## BaF2 (111) covered by Co (0001)
ML-r2SCAN+rVV10 with HSE06 band edges results
electron barrier height: 3.29 eV